Learned estimates of DFT results for real and hypothetical materials (not simulated directly).

ML-r2SCAN run on GaRuKH6 (space group P312, No. 149) finished: band gap E_g neglecting spin-orbit coupling (r2SCAN) = 2.6 eV
ML-r2SCAN run on Al3Cu3Mg2 (space group Pmmm, No. 47) finished: absorption cross section per particle volume (C_abs/V) for a small sphere immersed in water, 700 to 1350 nm = 2.9 μm²/μm³
ML-r2SCAN run on Rh2Pd2Nb (space group P-1, No. 2) finished: Im ε_inter at ħω = 0.5 eV = 108
ML-r2SCAN run on Rh4Ca2SbSi3 (space group P-4m2, No. 115) finished: Im ε_inter at ħω = 1.25 eV = 32
ML-r2SCAN run on ZnCrZr14 (space group P4/mbm, No. 127) finished: min. plasma freq. = 2.1 eV
ML-r2SCAN run on PdTi3Sb7 (space group Pnma, No. 62) finished: Im ε_inter at ħω = 1.25 eV = 32
ML-r2SCAN+rVV10 run on Pu3Cs3SbS8 (space group R-3m, No. 166) finished: energy of formation including the spin-orbit interaction = -1.6 eV per atom
ML-r2SCAN run on Ga2La2O2SeS (space group P4mm, No. 99) finished: splitting of the top two valence bands = 0.27 eV
ML-r2SCAN run on ZnPt5Mg (space group P4/mmm, No. 123) finished: unscreened Drude plasma frequency ħω_p = 5.9 eV
ML-r2SCAN run on NiSn3La4 (space group I-4m2, No. 119) finished: 11 component of the elastic stiffness tensor in Voigt notation = 91 GPa
ML-r2SCAN+rVV10 run on molybdenum monoboride (110)/bismuth(0001) interface (remark: this method failed a lab check) finished: Young contact angle θ_Y = 0 degrees
ML-r2SCAN+U shifted to the HSE06 gap run on MnZnF4 (space group I4/mcm, No. 140) finished: η_max of an ideal 0.5 μm thick solar cell (direct transitions only) = 0 %